Approximate values: calculated results with some random noise added.

Entry for Ge_Al-V_N in AlN: approximate DFT-r2SCAN metastable (2-/-) CTL above the VBM = 4.39 eV.
Using approximate DFT-HSE06, we find that the metastable (0/+) CTL above the VBM for Ca_Zr-Cl_O in m-O2Zr (remark: the host may rearrange around Ca_Zr–Cl_O(+1)) is 1.11 eV.
Based on approximate DFT-r2SCAN, the metastable (3+/4+) CTL above the VBM for S_N-N_i in AlN (remark: S_N–N_i(+4) has rearranged away from the named sites; S_N–N_i(+4) may not be converged) is estimated at 1.00 eV.
System: N on O's site next to interstitial H in beta-Ga2O3 (C2/m); functional: approximate DFT-HSE06; metastable (+/2+) CTL above the VBM: 1.05 eV.
For reference, the approximate DFT-r2SCAN metastable (-/0) CTL above the VBM for Al on Si's site next to interstitial O in diamond cubic Si (Fd-3m) is 0.1 eV.
Note on Mg_Al-N_O in rhombohedral perovskite AlLaO3 (remark: Mg_Al–N_O(0) is lower with its parts further apart): metastable (-/0) CTL above the VBM with approximate DFT-HSE06 is about 1.7 eV.
We report the approximate PBE0 metastable (2-/-) CTL above the VBM for Zn vacancy in InGaZnO4 (P2/m, an ordered alloy) as 1.4 eV.
For Sn_Ga-V_In in GaInO4Zn (P2/m, monoclinic, ordered alloy) (remark: the host may rearrange around Sn_Ga–v_In(+1); Sn_Ga–v_In(0) can rearrange into a lower defect; Sn_Ga–v_In can rearrange into a lower defect), the metastable (0/+) CTL above the VBM at the approximate DFT-r2SCAN level of theory is -0.62 eV.
For the point defect C_O in A-La2O3 (remark: the host may rearrange around C_O(+2)), the approximate DFT-r2SCAN metastable (2+/3+) CTL above the VBM is 1.54 eV.
Q: What is the approximate DFT-r2SCAN metastable (6+/7+) CTL above the VBM for S_O-H_i in monoclinic HfO2 (remark: S_O–H_i(+7) is lower with its parts further apart; S_O–H_i(+7) may not be converged; a level of S_O–H_i may be missing)? A: 0.52 eV.
As for V_O-V_Si in sinoite (N2OSi2) (remark: the host may rearrange around v_O–v_Si(+2); a lower state of v_O–v_Si(+2) may be missing), the metastable (+/2+) CTL above the VBM with approximate DFT-HSE06 comes out at 2.27 eV.
For a system consisting of C_O-Cu_i in baddeleyite-type HfO2 (remark: the host may rearrange around C_O–Cu_i(+4); a level of C_O–Cu_i may be missing), the approximate DFT-HSE06 metastable (3+/4+) CTL above the VBM is 2.6 eV.
If approximate DFT-HSE06 is used for F_O-Si_Sc in cubic O3Sc2 (Ia-3, cubic), the resulting metastable (0/+) CTL above the VBM is about 4.64 eV.
For N_O-H_i in β-Ga2O3, the metastable (+/2+) CTL above the VBM at the approximate DFT-HSE06 level of theory is about 1.54 eV.
Note on Ge on La's site next to N on O's site in hexagonal La2O3 (P-3m1): metastable (3+/4+) CTL above the VBM with approximate PBE0 is 2.29 eV.
